Under ambient conditions, Mg0.7Ni0.3 has an ML-estimated shear sound velocity of 3300 m/s.